Surrogate-model predictions

formula & theory & work of separation [J/m²] \\
\hline
Fm-3m LaTe(100) on Pm-3m YZn(110) & ML-estimated r2SCAN+rVV10 & 1.25 \\